# Properties predicted by machine learning for real and hypothetical materials

When the AlInP₂(100) [zincblende (110)]/Ca₂GeO₄(101) interface, coincidence cell 2 is calculated with ML-r2SCAN+rVV10 with HSE06 band edges, the valence band offset ΔEv (positive if lower in the substrate) is 2.32 eV.

When the BaS(100)/rhombohedral Al₂O₃(0001) interface is calculated with ML-r2SCAN+rVV10 with HSE06 band edges, the valence band offset ΔEv (positive if lower in the substrate) is 2.31 eV.

We ran ML-r2SCAN+rVV10 with HSE06 band edges on the YI₃(0001)/OsSi(100) interface and found that its valence band offset ΔEv (positive if lower in the substrate) is -2.20 eV.

When the Ag₄SiO₄(111)/Ga₂AsP(001) [zincblende (100)] interface is calculated with ML-r2SCAN+rVV10 with HSE06 band edges, the valence band offset ΔEv (positive if lower in the substrate) is -1.01 eV.